{"formula": "Fe2W2Ti5", "sg": "P-1", "xc": "ML-DFT (r2SCAN)", "plasma energy ħω_p [eV]": 2.39}
{"formula": "monoclinic Ba₄S₂Bi₅", "sg": "P2/m", "xc": "ML-r²SCAN+rVV10", "plasma energy ħω_p [eV]": 3.36}
{"formula": "tetragonal AlLi₇La₂P₃", "sg": "I4̄m2", "xc": "ML-DFT (r2SCAN)", "plasma energy ħω_p [eV]": 2.33}
{"formula": "Ti2Al3", "sg": "P4/m", "xc": "ML-DFT (r2SCAN)", "plasma energy ħω_p [eV]": 3.29}